Estimates for ideal, clean interfaces

When P63/mmc NiSb(10-10) on P63/mmc Pt2B(10-10) is calculated with estimated r²SCAN+rVV10, the work of separation (WoS) is 1.9 J m-2.
When La(111) on C(111) (diamond structure) is calculated with estimated r²SCAN+rVV10 (remark: this method failed its lab check), the interfacial cleavage energy is 1.81 J m-2.
We ran estimated r²SCAN+rVV10 on a Fm-3m Cu(100)/P6/mmm HfB2(10-11) junction and found that its work of separation (WoS) is 3.37 J m-2.
When a Fm-3m Co2MnSn(100)/Pm-3m MgAu(100) junction is calculated with estimated r²SCAN+rVV10, the work of separation (WoS) is 2.98 J m-2.
When Ba(110) on W-ended W2B(001) (CuAl2 structure) is calculated with estimated r²SCAN+rVV10 (remark: this method has passed no lab check, and failed one on pairs that react), the interfacial cleavage energy is 2.1 J m-2.
We ran estimated r²SCAN+rVV10 on a Cmcm SrSn(001)/I4/mcm TlInTe2(211) junction (remark: this method failed a lab check: work of separation) and found that its work of separation (WoS) is 0.83 J m-2.
We ran estimated r²SCAN+rVV10 on Pnma LaAsTe(001) on Fddd RuGa2(001) and found that its work of separation (WoS) is 1.49 J m-2.
When a Pm-3m Sc3InN(110)/R-3m Al4C3(0001) junction is calculated with estimated r²SCAN+rVV10 (remark: this method failed a lab check: work of separation), the work of separation (WoS) is 1.43 J m-2.
We ran estimated r²SCAN+rVV10 on Ta(110)/Mg-terminated MgB2(0001) (remark: this method has passed no lab check, and failed one on pairs that react) and found that its interfacial cleavage energy is 3.07 J m-2.
We ran estimated r²SCAN+rVV10 on an Imma Zn2SnO4(001) [spinel (100)]/C2/m Ga2O3(100) junction and found that its work of separation (WoS) is 2.25 J m-2.
When a Cmcm TiSi2(010)/P63/m Ti3Se4(10-10) junction is calculated with estimated r²SCAN+rVV10, the work of separation (WoS) is 2.01 J m-2.
We ran estimated r²SCAN+rVV10 on Sb(0001)/B2O3(01−11) (remark: this method failed a lab check: a work of adhesion's change between two substrates) and found that its interfacial cleavage energy is 0.19 J m-2.
When I4/mcm Mo2B(001) on P63/mmc Dy(10-10) is calculated with estimated r²SCAN+rVV10, the work of separation (WoS) is 3.68 J m-2.
When a R-3m TlBiTe2(0001)/R3m InSe(0001) junction is calculated with estimated r²SCAN+rVV10, the work of separation (WoS) is 0.2 J m-2.
When a Pmmn Cu3Al(100)/Fd-3m LuRh2(111) junction is calculated with estimated r²SCAN+rVV10, the work of separation (WoS) is 3.96 J m-2.
We ran estimated r²SCAN+rVV10 on a Pnma ScAlO3(100)/Pnma YAlO3(100) junction and found that its work of separation (WoS) is 3.78 J m-2.
When P63/mmc Mg(0001) on Pnma YScO3(100) is calculated with estimated r²SCAN+rVV10 (remark: this method failed a lab check: work of separation), the work of separation (WoS) is 1.08 J m-2.
We ran estimated r²SCAN+rVV10 on Ca(111)/LaPO4(010) (remark: this method failed a lab check: a work of adhesion's change between two substrates) and found that its interfacial cleavage energy is 0.79 J m-2.
When C2/c Cu6Sn5(100) on Pnma Co2Si(001) is calculated with estimated r²SCAN+rVV10, the work of separation (WoS) is 2.79 J m-2.
We ran estimated r²SCAN+rVV10 on a Pm-3m SmRh(110)/F-43m ZnSe(110) junction (remark: this method failed a lab check: work of separation) and found that its work of separation (WoS) is 1.61 J m-2.
When a Pm-3n W(100)/Fm-3m Ni(110) junction is calculated with estimated r²SCAN+rVV10, the work of separation (WoS) is 5.27 J m-2.
When CuPd(110)/ZnWO4(010) is calculated with estimated r²SCAN+rVV10 (remark: this method failed a lab check: a work of adhesion's change between two substrates), the interfacial cleavage energy is 0.92 J m-2.
We ran estimated r²SCAN+rVV10 on a Pm-3m FeCo(110)/Pn-3m Ag2O(110) junction (remark: this method failed a lab check: work of separation) and found that its work of separation (WoS) is 2.64 J m-2.
We ran estimated r²SCAN+rVV10 on a Fm-3m Co(111)/Fm-3m Pt(111) junction and found that its work of separation (WoS) is 4.58 J m-2.
When a Cmmm BiTi8O7(010)/P63/mmc Tm(0001) junction is calculated with estimated r²SCAN+rVV10, the work of separation (WoS) is 2.76 J m-2.
When Fm-3m Cu(111) on P213 CoSi(100) is calculated with estimated r²SCAN+rVV10, the work of separation (WoS) is 3.32 J m-2.
When a Fm-3m PbTe(100)/C2/c GdNbO4(110) junction is calculated with estimated r²SCAN+rVV10, the work of separation (WoS) is 0.56 J m-2.
We ran estimated r²SCAN+rVV10 on a P63/mcm Sc5Ge3(10-10)/P63/mmc Cr2AlC(0001) junction and found that its work of separation (WoS) is 4.02 J m-2.
When Fe(110)/CoSi(110) is calculated with estimated r²SCAN+rVV10 (remark: this method has passed no lab check, and failed one on pairs that react), the interfacial cleavage energy is 3.6 J m-2.
We ran estimated r²SCAN+rVV10 on a Fm-3m Co2FeAl(100)/Fd-3m NdMg2(100) junction and found that its work of separation (WoS) is 3.14 J m-2.
When a P4/mmm TiAl(001)/Pbam Bi2Al4O9(100) junction is calculated with estimated r²SCAN+rVV10 (remark: this method failed a lab check: work of separation), the work of separation (WoS) is 3.41 J m-2.
We ran estimated r²SCAN+rVV10 on a Cmcm CaTi2O4(010)/Cmc21 WP2(010) junction and found that its work of separation (WoS) is 1.95 J m-2.